Surrogate-model predictions

ML-estimated hybrid DFT (HSE06) gives Zn on Si's site next to interstitial Cl in 4H-SiC in P63mc a binding energy (> 0 is attractive) for Zn_Si× + Clᵢ• -> (Zn_Si–Clᵢ)• of 1.16 eV.